We used a machine-learned model to estimate what the named method would give for every value below; these are not calculations or measurements. Some random noise has been added.

We consider Si substituting for Ge at the interface that Ge(111) forms with Zr3Si2 (U3Si2 type) (remark: an idealized interface), for which the ML-estimated DFT-r2SCAN interfacial segregation energy (energy at the preferred interface site, taking the semiconductor interior as zero) is about -0.1 eV.
The ML-estimated DFT-HSE06 data give the binding energy of the complex (neutral defects, > 0 is attractive) for the Ta_Ge–In_Ge pair in Ge as about 0.2 eV.
Modelling the Sr–Ba complex (Sr_{Ga}–Ba_{Ga}) in GaSb-I with ML-estimated DFT-HSE06, one finds that the pair binding energy (energy released on pairing) for neutral defects is 1.4 eV.
When the TiN(001)/Ti-terminated aluminium diboride-type TiB2(0001) stack with Cl at 1/4 monolayer coverage between the layers (remark: this method has passed no lab check, and failed one on pairs that react) is treated with ML-estimated r²SCAN+rVV10, the separation energy per unit area (after relaxation, impurity kept on the side that minimizes the energy) is about 0.4 J m-2.
At the ML-estimated r²SCAN+rVV10 level, the relaxed work of adhesion for In(101) deposited over a sheet density of 1.3e15 F atoms per cm² on Ta-terminated TaN(0001) (tungsten carbide type) (remark: this method has passed no lab check, and failed one on pairs that react) is about 0.3 J m-2.
The ML-estimated DFT-HSE06 number for the binding energy (positive if they attract) (between neutral defects) of Si on Te's site next to interstitial Na in zinc-blende CdTe (F-43m) is 1.31 eV.
For Mg occupying one Si site at the plane of contact between Tl and Si(100) (remark: an idealized interface), the segregation energy (best interface site versus semiconductor bulk, negative values favour pile-up) expected from ML-estimated DFT-r2SCAN is -2.29 eV.
System: the Zr(0001)/Hf-terminated aluminium diboride-type HfB2(0001) interface after the addition of P at 8.4 atoms per nm² (remark: this method has passed no lab check, and failed one on pairs that react); functional: ML-estimated r²SCAN+rVV10; relaxed work of separation (cost per unit area of detaching the film, with the impurity on the more favourable face): about 3.3 J m-2.
